Estimated by a model fitted to DFT

formula  space group  system  theory  migration barrier [eV]
HfO₂  Pca2₁  interstitial chromium diffusion, polar orthorhombic, q = +2  ML-predicted r2SCAN  2.64